Rough figures, taken from calculations and perturbed at random.

Property: Ec(top layer) - Ec(bottom layer); system: the PtSeS/PdSe₂ vdW heterojunction; approximate r2SCAN+rVV10 with HSE06 band edges value: about -0.53 eV.
The predicted work per unit area to rigidly separate the interface for 1L-BiOCl contacted by Ag (111), using approximate r2SCAN+rVV10, is 0.23 J/m².
The (+2/+1) defect level above the top of the valence band that approximate PBE0 assigns to Al on Zr's site next to Ge on Zr's site in monoclinic ZrO2 (P21/c) (remark: the host may rearrange around Al_Zr–Ge_Zr(+1); the host may rearrange around Al_Zr–Ge_Zr(+2)) is 0.92 eV.
Checked the approximate r2SCAN meta-GGA unrelaxed Wad for a film of Ta₃Tc on amorphous Al₂O₃ (remark: a learned potential made the glass) and got 2.25 J/m².
In the case of the arsenene/GaSe vdW heterojunction (remark: this method failed a lab check: barrier for holes), the Ev(bottom layer) - Ev(top layer) from approximate r2SCAN+rVV10 with HSE06 band edges is -0.61 eV.
This section concerns interstitial aluminum diffusion in rhombohedral LiTaO₃ (R3c, +3 charge state), whose migration barrier within the (0 0 1) plane in approximate r2SCAN meta-GGA is about 2.4 eV.
In approximate HSE06 hybrid DFT, the binding energy (neutral defects, energy released on pairing) associated with fluorine incorporated on the oxygen sublattice neighboring lithium incorporated on the gallium sublattice in beta-Ga₂O₃ is 3.63 eV.
Note that the approximate HSE06 + SOC Ev(first layer) - Ev(second layer) for the interface of In₀.₆₂₅Al₀.₃₇₅As₀.₆₈₇₅Sb₀.₃₁₂₅ with In₀.₈₇₅Ga₀.₁₂₅As₀.₈₁₂₅Sb₀.₁₈₇₅ on a (001) InAs substrate is 0.09 eV.
Evaluating the migration barrier ΔEm in all three dimensions (upper limit) for diffusion of carbon-site boron via carbon vacancies in 4H-SiC (P6₃mc, -1 charge state) with approximate r2SCAN meta-GGA gives 4.32 eV.
The Ev(first layer) - Ev(second layer) for the interface of LaAlₓSc₁₋ₓO₃ (x = 0.75) with PbZrₓGe₁₋ₓO₃ (x = 0.25) on a (001) LaAl₀.₇₅Sc₀.₂₅O₃ substrate, according to approximate dielectric-dependent hybrid + SOC, is -0.90 eV.
In the case of the LaOBr/Ca(OH)₂ vdW heterojunction, the Ec(top layer) - Ec(bottom layer) from approximate r2SCAN+rVV10 with HSE06 band edges is about -1.31 eV.
In this work, the Ev(bottom layer) - Ev(top layer) for the ZrNI/MoₓW₁₋ₓS₂ (x = 0.75) vdW heterojunction (remark: this method failed a lab check: barrier for holes) at the approximate r2SCAN+rVV10 with HSE06 band edges level is -0.8 eV.
At the approximate HSE06 hybrid DFT level, the metastable (-2/-3) defect level below the bottom of the conduction band for aluminum incorporated on the yttrium sublattice neighboring germanium incorporated on the yttrium sublattice in cubic Y₂O₃ (remark: some electrons of Al_Y–Ge_Y(-3) may be the host's own) is about 0.72 eV.
According to approximate HSE06 hybrid DFT, the binding energy (Fermi energy at the valence band edge, energy released on pairing) for cadmium incorporated on the gallium sublattice neighboring interstitial fluorine in GaN (remark: Cd_Ga–F_i(+1) can rearrange into a lower defect; Cd_Ga–F_i can rearrange into a lower defect; F_i can rearrange into a lower defect) equals about 0.26 eV.
With the approximate r2SCAN (VASP, relaxed) functional, the electron barrier height shift for P for Si in plane 1 (site 3, with 2 Ti, 1 Ge and 2 Si as neighbours) at a contact of amorphous Ti0.50(Si,Ge)0.50 on Si0.5Ge0.5, sample 16 works out to about -0.3 eV.
Result for indium incorporated on the gallium sublattice neighboring interstitial lithium in β-Ga₂O₃, approximate HSE06 hybrid DFT level, binding energy (neutral defects, energy released on pairing): 0.27 eV.
